Q: What does ML-r²SCAN+U give for MgSnSO6 [P-31c] (at 300 K)?
A: The wave-like tunneling share of κL in percent is 3.

Task: estimate the ML-r2SCAN meta-GGA result for strontiohurlbutite (SrBe2(PO4)2) (at a temperature of 300 K).
Answer: wave-like tunneling share of κL in percent 13

Task: estimate the ML-r²SCAN+U result for LaMnTeO6 [C2/c] (at 300 K).
Answer: wave-like tunneling share of κL in percent 6

Task: estimate the ML-r2SCAN meta-GGA result for Ba2TiO4 [P21/c] (at 300 K).
Answer: wave-like tunneling share of κL in percent 32

Task: estimate the ML-r²SCAN+rVV10 result for BaSr4Po3Se2 [P4212] (at a temperature of 300 K).
Answer: wave-like tunneling share of κL in percent 5

Task: estimate the ML-r²SCAN+rVV10 result for ordered InAs0.2P0.8 [R3m] (at a temperature of 300 K).
Answer: wave-like tunneling share of κL in percent 0

Task: estimate the ML-r²SCAN+U result for ZnRu(BO3)2 [R-3] (at a temperature of 300 K).
Answer: wave-like tunneling share of κL in percent 3

Q: What does ML-r²SCAN+rVV10 give for Nb2Sn2PbO8 [P21/m] (at 300 K)?
A: The wave-like tunneling share of κL in percent is 30.

Task: estimate the ML-r2SCAN meta-GGA result for Ca2LuSbO6 [P21/c] (at a temperature of 300 K).
Answer: wave-like tunneling share of κL in percent 10

Q: What does ML-r2SCAN meta-GGA give for Ba2Ti7Se16 [R-3] (at 300 K)?
A: The wave-like tunneling share of κL in percent is 30.

Task: estimate the ML-r2SCAN meta-GGA result for Li2BaMg(PS4)2 [P-3] (at a temperature of 300 K).
Answer: wave-like tunneling share of κL in percent 19

Task: estimate the ML-r²SCAN+rVV10 result for ordered AlSb0.25As0.75 [P-43m] (at a temperature of 300 K).
Answer: wave-like tunneling share of κL in percent 1

Q: What does ML-r2SCAN meta-GGA give for KRaB5O9 [P21/c] (at a temperature of 300 K)?
A: The wave-like tunneling share of κL in percent is 24.

Q: What does ML-r2SCAN meta-GGA give for Gd11Lu5O24 [C2] (at a temperature of 300 K)?
A: The wave-like tunneling share of κL in percent is 6.

Task: estimate the ML-r2SCAN meta-GGA result for BaMn2As2 [P-3m1] (at a temperature of 300 K).
Answer: wave-like tunneling share of κL in percent 1

Q: What does ML-r2SCAN meta-GGA give for Be3P2 [P-3m1] (at a temperature of 300 K)?
A: The wave-like tunneling share of κL in percent is 3.